Surrogate-model predictions

{"formula": "P21/m TaSe3(001) on Pm-3m HoRh(100)", "xc": "surrogate r2SCAN+rVV10", "work of separation [J/m²]": 2.57}
{"formula": "Nb3B4 (001) on top of silver chloride (110)", "xc": "surrogate r2SCAN+rVV10", "remark": "this method failed a lab check: work of separation", "work of separation [J/m²]": 1.99}
{"formula": "dimolybdenum boride (001) on top of BST50 (110) [perovskite (100)]", "xc": "surrogate r2SCAN+rVV10", "remark": "this method failed a lab check: work of separation", "work of separation [J/m²]": 3.39}
{"formula": "silicon diselenide (110) on top of Ba2ZrO4 (001)", "xc": "surrogate r2SCAN+rVV10", "work of separation [J/m²]": 0.25}
{"formula": "cesium chloride (110) on top of potassium magnesium hydride (100)", "xc": "surrogate r2SCAN+rVV10", "work of separation [J/m²]": 0.24}
{"formula": "cubic cadmium sulfide (111)A on top of Ba2NF (01-12)", "xc": "surrogate r2SCAN+rVV10", "work of separation [J/m²]": 1.23}
{"formula": "LuPd (110) on top of CoGa (110)", "xc": "surrogate r2SCAN+rVV10", "work of separation [J/m²]": 3.02}
{"formula": "Ti6O (0001) on top of Ba3Nb2O8 (0001)", "xc": "surrogate r2SCAN+rVV10", "remark": "this method failed a lab check: work of separation", "work of separation [J/m²]": 1.25}
{"formula": "YCo5 (0001) on top of SmRh (100)", "xc": "surrogate r2SCAN+rVV10", "work of separation [J/m²]": 4.18}
{"formula": "calcium (110) on top of zirconium monotelluride (10-10)", "xc": "surrogate r2SCAN+rVV10", "work of separation [J/m²]": 1.3}
{"formula": "technetium (0001) on top of magnesium germanium phosphide (001)", "xc": "surrogate r2SCAN+rVV10", "remark": "this method failed a lab check: work of separation", "work of separation [J/m²]": 2.96}
{"formula": "P63/m Si3N4(10-10) on P-3m1 MgBe2N2(0001)", "xc": "surrogate r2SCAN+rVV10", "work of separation [J/m²]": 2.66}
{"formula": "TaNi2 (112) on top of pentatungsten trisilicide (100)", "xc": "surrogate r2SCAN+rVV10", "work of separation [J/m²]": 4.39}
{"formula": "nickel (110) on top of FeAl6 (001)", "xc": "surrogate r2SCAN+rVV10", "work of separation [J/m²]": 4.49}
{"formula": "yttrium niobate (010) on top of Zn3Mo2O9 (001)", "xc": "surrogate r2SCAN+rVV10", "work of separation [J/m²]": 1.06}
{"formula": "ScPt3 (100) on top of cubic cesium lead bromide (100)", "xc": "surrogate r2SCAN+rVV10", "remark": "this method failed a lab check: work of separation", "work of separation [J/m²]": 1.43}
{"formula": "NiMnSb (110) on top of Sr3SiO (100)", "xc": "surrogate r2SCAN+rVV10", "remark": "this method failed a lab check: work of separation", "work of separation [J/m²]": 1.2}
{"formula": "niobium (110)/molybdenum disilicide (001) interface", "xc": "surrogate r2SCAN+rVV10", "remark": "this method has passed no lab check, and failed one on pairs that react", "work of separation [J/m²]": 4.37}
{"formula": "nickel monoaluminide (110)/ruthenium dioxide (110) interface", "xc": "surrogate r2SCAN+rVV10", "remark": "this method has passed no lab check, and failed one on pairs that react", "work of separation [J/m²]": 2.78}
{"formula": "tungsten monoboride (001) on top of BaNb4O6 (001)", "xc": "surrogate r2SCAN+rVV10", "work of separation [J/m²]": 1.64}
{"formula": "Fm-3m Th(110) on F-43m CdSe(110)", "xc": "surrogate r2SCAN+rVV10", "remark": "this method failed a lab check: work of separation", "work of separation [J/m²]": 2.02}
{"formula": "manganese aluminum (201) on top of magnesium titanate (01-12)", "xc": "surrogate r2SCAN+rVV10", "remark": "this method failed a lab check: work of separation", "work of separation [J/m²]": 1.37}
{"formula": "YbIn (111) on top of rhombohedral alumina (01-12)", "xc": "surrogate r2SCAN+rVV10", "remark": "this method failed a lab check: work of separation", "work of separation [J/m²]": 1.43}
{"formula": "ScPd3 (100) on top of tin (110)", "xc": "surrogate r2SCAN+rVV10", "work of separation [J/m²]": 2.92}
{"formula": "titanium trialuminide (101) on top of chromium (110)", "xc": "surrogate r2SCAN+rVV10", "work of separation [J/m²]": 3.41}
{"formula": "cubic lanthanum aluminate (110) on top of gadolinium aluminate (100)", "xc": "surrogate r2SCAN+rVV10", "work of separation [J/m²]": 3.68}
{"formula": "Ti2AlN (0001) on top of sodium octafluoroprotactinate(V) (110)", "xc": "surrogate r2SCAN+rVV10", "remark": "this method failed a lab check: work of separation", "work of separation [J/m²]": 1.39}
{"formula": "HoTl (110) on top of hexagonal gallium nitride (10-10)", "xc": "surrogate r2SCAN+rVV10", "remark": "this method failed a lab check: work of separation", "work of separation [J/m²]": 2.42}
{"formula": "Mn5Ge3 (10-10) on top of lanthanum copper oxyselenide (100)", "xc": "surrogate r2SCAN+rVV10", "remark": "this method failed a lab check: work of separation", "work of separation [J/m²]": 1.13}
{"formula": "tantalum diboride (0001) on top of iridium (100)", "xc": "surrogate r2SCAN+rVV10", "work of separation [J/m²]": 7.28}
{"formula": "ruthenium aluminide (110)/Ti-terminated Ti2GaC (0001) interface", "xc": "surrogate r2SCAN+rVV10", "remark": "this method has passed no lab check, and failed one on pairs that react", "work of separation [J/m²]": 5}
{"formula": "P-3m1 PtTe2(0001) on Pm-3m ScAl3(111)", "xc": "surrogate r2SCAN+rVV10", "work of separation [J/m²]": 1.03}